Properties predicted by machine learning for real and hypothetical materials.

Compound, Theory, Remark, EWF [eV]
"crystalline NbAlC2/a-Al2O3, with 2 interfacial O atoms per nm²", ML-DFT (r2SCAN), a learned potential made the glass; this method failed a lab check, 3.7
Ca3Mo/a-HfO2, ML-DFT (r2SCAN), a learned potential made the glass; this method failed a lab check, 3.3
SbTi/a-ZrO2, ML-DFT (r2SCAN), a learned potential made the glass; this method failed a lab check, 3.9
Ga3Be/a-Al2O3, ML-DFT (r2SCAN), a learned potential made the glass; this method failed a lab check, 3.9
"crystalline LaZr/a-Al2O3, with 2 interfacial O atoms per nm²", ML-DFT (r2SCAN), a learned potential made the glass; this method failed a lab check, 3.3
crystalline Rh3Nb/a-HfO2, ML-DFT (r2SCAN), a learned potential made the glass; this method failed a lab check, 4.4
crystalline HfZrAu2 on amorphous Al2O3, ML-DFT (r2SCAN), a learned potential made the glass; this method failed a lab check, 3.9
Al3Tc/a-Al2O3, ML-DFT (r2SCAN), a learned potential made the glass; this method failed a lab check, 3.7
CuTi/a-ZrO2, ML-DFT (r2SCAN), a learned potential made the glass; this method failed a lab check, 3.8
crystalline Ru3Zr/a-SiO2, ML-DFT (r2SCAN), a learned potential made the glass; this method failed a lab check, 4.1
crystalline W3ZrN4/a-ZrO2, ML-DFT (r2SCAN), a learned potential made the glass; this method failed a lab check, 4.2
crystalline HfCaN2/a-ZrO2, ML-DFT (r2SCAN), a learned potential made the glass; this method failed a lab check, 3.8
crystalline PtIr/a-HfO2, ML-DFT (r2SCAN), a learned potential made the glass; this method failed a lab check, 5.3
crystalline HfAlN2/a-Al2O3, ML-DFT (r2SCAN), a learned potential made the glass; this method failed a lab check, 3.4
"largely disordered LaTc/a-Al2O3, with 2 interfacial O atoms per nm²", ML-DFT (r2SCAN), a learned potential made the glass; this method failed a lab check, 3.0
"Cr3Nb/a-Al2O3, with 4.5 interfacial O atoms per nm²", ML-DFT (r2SCAN), a learned potential made the glass; this method failed a lab check, 4.4
W3Ag/a-HfO2, ML-DFT (r2SCAN), a learned potential made the glass; this method failed a lab check, 3.9
crystalline MoTaC2/a-ZrO2, ML-DFT (r2SCAN), a learned potential made the glass; this method failed a lab check, 4.1
BiSr on amorphous SiO2, ML-DFT (r2SCAN), a learned potential made the glass; this method failed a lab check, 3.1
"CoCr/a-Al2O3, with 2 interfacial O atoms per nm²", ML-DFT (r2SCAN), a learned potential made the glass; this method failed a lab check, 4.5
"Pt3Al/a-ZrO2, with 4.5 interfacial O atoms per nm²", ML-DFT (r2SCAN), a learned potential made the glass; this method failed a lab check, 5.3
Ti3Sb/a-SiO2, ML-DFT (r2SCAN), a learned potential made the glass; this method failed a lab check, 4.0
crystalline Ti3Ru on amorphous SiO2, ML-DFT (r2SCAN), a learned potential made the glass; this method failed a lab check, 3.8
"crystalline Ni3W/a-Al2O3, with 7 interfacial O atoms per nm²", ML-DFT (r2SCAN), a learned potential made the glass; this method failed a lab check, 5.4